Estimates, from a fitted model

Columns: ML-estimated thermal conductivity [W m⁻¹ K⁻¹]; ML-estimated shear modulus G [gigapascals]
CdLiP2Sc, 3.89, 44.2
F12Hg3LiRb3Zn, 1.13, 19.5
GeKMg, 2.14, 16.2
CeP2Ti2, 6.7, 67
AgRbS, 0.81, 12.2
CrSiSe3, 1.96, 22.3
B2CaS6Zr, 2.41, 24.6
Li2AgP, 3.42, 33.8
GaS3Si, 2.85, 20.0
Zr0.6Ti0.4CoSb, 12.1, 79
PbS2 (lead(IV) sulfide), 1.46, 24.9
BaGa2SnS6, 0.91, 19.9
Al1.92Mn0.08O3, 15.4, 138
Be2Cl7Cs3, 0.72, 6.5
trigonal As2TbTl (P-3m1), 7.0, 30.6
Al5Ho3O12, 9.3, 112
Ag3SiP7, 1.60, 36.9
K3LaSe3 (P21/c), 1.18, 11.5
BiK9O12Sb4, 1.12, 14.0
CuEu2O7Si2, 3.75, 47.8
Sc0.02In0.98N, 53, 57
CuBiCl2O, 0.79, 21.3
BiSe6Tl9, 0.368, 12.5
Nb4SiSe4, 1.68, 48.3
Sc0.99Yb0.01BO3, 21.8, 83
BaAl2GeSe6, 0.69, 18.5
Al2.25Ga0.75AsSe3, 2.39, 26.2
Nb2PdS6, 13.0, 25.4
Sc0.9Pr0.1BiO3, 1.45, 52
rhombohedral Mn0.97Fe0.02Ni0.0002Mg0.0048CO3 (R-3c), 4.56, 47.3
GaAs0.06P0.94, 37.5, 54
MnO5Se, 4.68, 40.3